{"compound": "LaLiO2", "space_group": "R-3m, #166", "method": "ML-r2SCANh", "predicted min. direct gap [eV]": 5.17}
{"compound": "ScTaO4", "space_group": "C2/m, #12", "method": "ML-r2SCAN", "predicted min. direct gap [eV]": 4.58}
{"compound": "NaAg5I2Cl4", "space_group": "Amm2, #38", "method": "ML-r2SCAN+rVV10", "predicted min. direct gap [eV]": 1.85}
{"compound": "Li3B6N7", "space_group": "R-3m, #166", "method": "ML-HSE06", "predicted min. direct gap [eV]": 4.43}
{"compound": "ScAlSi2O7", "space_group": "P-1, #2", "method": "ML-HSE06", "predicted min. direct gap [eV]": 6.50}
{"compound": "Be4CdZnP4", "space_group": "P-4m2, #115", "method": "ML-HSE06", "predicted min. direct gap [eV]": 1.64}
{"compound": "Pb3Sb4O9", "space_group": "R3, #146", "method": "ML-HSE06", "predicted min. direct gap [eV]": 3.34}
{"compound": "Ba3Co(TeO3)4", "space_group": "I41/a", "method": "ML-r2SCAN+U", "predicted min. direct gap [eV]": 3.21}
{"compound": "Ba3SiO", "space_group": "C2/c, #15", "method": "ML-r2SCAN+rVV10", "predicted min. direct gap [eV]": 0.42}
{"compound": "PrHo2PaO7", "space_group": "R-3m, #166", "method": "ML-HSE06", "remark": "4f levels left out", "predicted min. direct gap [eV]": 4.92}
{"compound": "MnHf15O32", "space_group": "Cc, #9", "method": "ML-r2SCANh", "predicted min. direct gap [eV]": 3.33}
{"compound": "BaTiS3", "space_group": "Pnma, #62", "method": "ML-r2SCAN+rVV10", "predicted min. direct gap [eV]": 0.45}
{"compound": "Na3PtCo3O8", "space_group": "P21/c", "method": "ML-r2SCAN", "predicted min. direct gap [eV]": 1.71}
{"compound": "Ti4H6CdO6", "space_group": "P-1", "method": "ML-r2SCAN+rVV10", "predicted min. direct gap [eV]": 1.56}
{"compound": "As9F", "space_group": "P2, #3", "method": "ML-r2SCAN+rVV10", "predicted min. direct gap [eV]": 1.28}
{"compound": "K2Sc2NpS6", "space_group": "C2/m, #12", "method": "ML-HSE06", "predicted min. direct gap [eV]": 3.02}
{"compound": "Na4MgO3", "space_group": "P21, #4", "method": "ML-r2SCAN+U", "predicted min. direct gap [eV]": 2.69}
{"compound": "PdMnFeO4", "space_group": "P4122, #91", "method": "ML-r2SCAN", "predicted min. direct gap [eV]": 0.43}
{"compound": "Cs2Ba2(SO4)3", "space_group": "P213, #198", "method": "ML-HSE06", "predicted min. direct gap [eV]": 7.19}
{"compound": "CsScSiS4", "space_group": "P212121, #19", "method": "ML-r2SCAN+rVV10", "predicted min. direct gap [eV]": 2.80}
{"compound": "Sr2ZnHfSe5", "space_group": "Cmc21, #36", "method": "ML-r2SCAN+rVV10", "predicted min. direct gap [eV]": 1.04}
{"compound": "Ho2O2Se", "space_group": "P-3m1, #164", "method": "ML-r2SCAN", "remark": "4f levels left out", "predicted min. direct gap [eV]": 2.78}
{"compound": "BaNpO4", "space_group": "C2/m, #12", "method": "ML-HSE06", "predicted min. direct gap [eV]": 2.84}
{"compound": "La3Nb2VSe6S3", "space_group": "I212121", "method": "ML-r2SCAN+U", "predicted min. direct gap [eV]": 0.49}
{"compound": "Cd4La2O9", "space_group": "P21/c, #14", "method": "ML-HSE06", "predicted min. direct gap [eV]": 2.30}
{"compound": "YInBr4", "space_group": "C2/m", "method": "ML-HSE06", "predicted min. direct gap [eV]": 2.83}
{"compound": "MgV2Ir3Sb3", "space_group": "Imm2, #44", "method": "ML-r2SCAN", "predicted min. direct gap [eV]": 0.74}
{"compound": "La8MoW3N16", "space_group": "Pnma, #62", "method": "ML-r2SCAN", "predicted min. direct gap [eV]": 1.90}
{"compound": "Mn4CrGePtO10", "space_group": "P-31c", "method": "ML-HSE06", "predicted min. direct gap [eV]": 2.50}
{"compound": "RbPbAt3", "space_group": "R3c, #161", "method": "ML-r2SCAN+rVV10", "predicted min. direct gap [eV]": 1.86}
{"compound": "Na2Sr2YAlF12", "space_group": "P-3m1", "method": "ML-HSE06", "predicted min. direct gap [eV]": 8.98}
{"compound": "Na3CaNp2I9", "space_group": "P3m1, #156", "method": "ML-r2SCAN+U", "predicted min. direct gap [eV]": 2.06}